{"formula": "CaGe(BO3)2", "sg": "#148", "case": "evaluated at temperature T = 300 K", "xc": "ML-r²SCAN", "heat-capacity-weighted anharmonic phonon linewidth as a percentage of frequency": 1.12}
{"formula": "SrGdAgTe3", "sg": "Cmcm", "case": "at 300 K", "xc": "ML-r2SCAN+rVV10", "heat-capacity-weighted anharmonic phonon linewidth as a percentage of frequency": 3.61}
{"formula": "Tl12MoSeO12", "sg": "#148", "case": "evaluated at temperature T = 300 K", "xc": "ML-r²SCAN", "heat-capacity-weighted anharmonic phonon linewidth as a percentage of frequency": 6.81}
{"formula": "SrY2S4", "sg": "#63", "case": "evaluated at temperature T = 300 K", "xc": "ML-r2SCAN+rVV10", "heat-capacity-weighted anharmonic phonon linewidth as a percentage of frequency": 2.08}
{"formula": "Na2MnNb2O5", "sg": "#160", "case": "evaluated at temperature T = 300 K", "xc": "ML-r2SCAN+U", "heat-capacity-weighted anharmonic phonon linewidth as a percentage of frequency": 1.80}
{"formula": "ordered Ba0.5Ca1.5Ge", "sg": "#26", "case": "evaluated at temperature T = 300 K", "xc": "ML-r²SCAN", "heat-capacity-weighted anharmonic phonon linewidth as a percentage of frequency": 2.32}
{"formula": "CaZnF4", "sg": "#123", "case": "evaluated at temperature T = 300 K", "xc": "ML-r²SCAN", "heat-capacity-weighted anharmonic phonon linewidth as a percentage of frequency": 4.67}
{"formula": "RbSmW2O8", "sg": "C2/c", "case": "at 300 K", "xc": "ML-r²SCAN", "heat-capacity-weighted anharmonic phonon linewidth as a percentage of frequency": 1.80}
{"formula": "SrZr2O5", "sg": "#14", "case": "evaluated at temperature T = 300 K", "xc": "ML-r²SCAN", "heat-capacity-weighted anharmonic phonon linewidth as a percentage of frequency": 3.41}
{"formula": "AgMnInTe3", "sg": "#8", "case": "evaluated at temperature T = 300 K", "xc": "ML-r2SCAN+rVV10", "heat-capacity-weighted anharmonic phonon linewidth as a percentage of frequency": 3.36}
{"formula": "La2NiTiO6", "sg": "P21/c", "case": "at 300 K", "xc": "ML-r²SCAN", "heat-capacity-weighted anharmonic phonon linewidth as a percentage of frequency": 2.76}
{"formula": "TlTaO4", "sg": "#12", "case": "evaluated at temperature T = 300 K", "xc": "ML-r²SCAN", "heat-capacity-weighted anharmonic phonon linewidth as a percentage of frequency": 3.72}